Estimated by a model fitted to DFT

Within ML-r²SCAN+rVV10, Tl (0001)/ScB2 (10−11) (remark: this method has passed no lab check, and failed one on pairs that react) is found to have a work of interfacial separation per unit area of 1.5 J m⁻².
a SrTe (100)/BAs (100) stack was studied in ML-r²SCAN+rVV10, where its interface separation energy equals 0.7 J m⁻².
Within ML-r²SCAN+rVV10, a V5Si3 (110)/MgV2O6 (10-1) stack (remark: this method failed a lab check: work of separation) is found to have an interface separation energy of 2.8 J m⁻².
a FeB (110)/Ba3P4 (110) stack was studied in ML-r²SCAN+rVV10 (remark: this method failed a lab check: work of separation), where its interface separation energy equals 1.3 J m⁻².